Machine-learning estimates, not calculations

We ran ML-estimated r²SCAN+rVV10 on Fe2P-type Pd2Si (11-21) on β-Co (100) and found that its interfacial work of separation is 3.82 J/m². When tetragonal TaO2 (100) on face-centered cubic Au (110) is calculated with ML-estimated r²SCAN+rVV10, the interfacial work of separation is 0.84 J/m². We ran ML-estimated r²SCAN+rVV10 on Pm-3m ScPt3(110) on P-3m1 Ba3MgNb2O9(11-20) (remark: this method failed a lab check: work of separation) and found that its interfacial work of separation is 1.67 J/m². When hexagonal Ti2InN (0001) on tetragonal NbTe4 (111) is calculated with ML-estimated r²SCAN+rVV10, the interfacial work of separation is 2.88 J/m². We ran ML-estimated r²SCAN+rVV10 on cubic PtAl (111) on cubic V3Sn (111) and found that its interfacial work of separation is 4.65 J/m². When orthorhombic FeP2 (101) on tetragonal BaCu2O2 (001) is calculated with ML-estimated r²SCAN+rVV10, the interfacial work of separation is 1.69 J/m². When Sr(111) on B-ended NbB2(0001) (aluminium diboride structure) is calculated with ML-estimated r²SCAN+rVV10 (remark: this method has passed no lab check, and failed one on pairs that react), the interfacial work of separation is 2.82 J/m². When hexagonal Ru (0001) on hexagonal TaB2 (0001) is calculated with ML-estimated r²SCAN+rVV10, the interfacial work of separation is 5.89 J/m². We ran ML-estimated r²SCAN+rVV10 on tetragonal SnF4 (001) on hexagonal WSe2 (0001) and found that its interfacial work of separation is 0.2 J/m². We ran ML-estimated r²SCAN+rVV10 on hexagonal Pr (0001) on tetragonal WSi2 (001) and found that its interfacial work of separation is 3.5 J/m². We ran ML-estimated r²SCAN+rVV10 on C11b TaNi2 (001) on tetragonal HfSiS (001) and found that its interfacial work of separation is 1.86 J/m². When tetragonal K2MgH4 (001) on tetragonal Cu2S (101) is calculated with ML-estimated r²SCAN+rVV10, the interfacial work of separation is 0.63 J/m².